| compound | space group | case | functional | remark | result |
|---|---|---|---|---|---|
| Ac₆Ce₃Mg₆SnS₂₀ | #2 | - | ML-r2SCAN+rVV10 | - | effective hole mass 12.3 mₑ |
| interface of β-Al₀.₅Ga₁.₅O₃ with β-Al₀.₇₅In₀.₂₅GaO₃, coherently strained to (010)-oriented β-Al₀.₅In₀.₅GaO₃ | - | - | an ML model of a dielectric-dependent hybrid+SOC | this method failed a lab check | electron barrier from β-Al₀.₅Ga₁.₅O₃ into β-Al₀.₇₅In₀.₂₅GaO₃ 0.09 eV |
| BaS2O7 | P-1 | - | ML-DFT-HSE06 | - | formation energy -1.86 eV/atom |
| ZnRb₃ intermetallic | #115 | - | ML-r2SCAN+rVV10 | - | formation energy 0.05 eV/atom |
| IrPSe | P21/c | (100) surface | ML-DFT-r2SCAN | - | VBM depth below vacuum 5.49 eV |
| BeFe₂GeF₁₁ | #3 | - | ML-r2SCAN+U and HSE06 | - | static dielectric constant 6.07 |
| MnRh₂Zn intermetallic | #119 | - | ML-DFT-r2SCAN | - | formation energy -0.40 eV/atom |
| RbNa₂BS₃ | #59 | - | ML-DFT-r2SCAN | - | effective mass of electrons 1.67 mₑ |
| Mn6Fe2Ni3Rh4O20 | P-1 | - | ML-r2SCANh | - | static dielectric constant 14.2 |
| AgAl12O18 | P2/m | - | ML-DFT-HSE06 | - | effective mass of electrons 3.0 mₑ |
| gadolinium scandium gallium oxide (Gd₇Sc₂₄GaO₄₈) | #148 | - | ML-DFT-HSE06 | - | estimated Eg 5.73 eV |
| RuInGe | P4/nmm | - | ML-DFT-r2SCAN | - | estimated Eg 0.00 eV |
| zinc rhodium silicide (ZnRhSi) | #62 | neutral silicon vacancy, silicon-rich environment | ML-DFT-r2SCAN | - | formation energy 1.32 eV |
| scandium hafnium antimonide (Sc₃Hf₂Sb₄) | #166 | (0001) facet | ML-DFT-r2SCAN | - | WF 3.23 eV |
| Y₂Sc₂Tl₄HBr | #71 | (001) facet | ML-DFT-r2SCAN | - | WF 3.36 eV |
| Al with Hg in solid solution (800 K) | - | - | ML-DFT-r2SCAN | - | grain boundary segregation free energy -0.42 eV |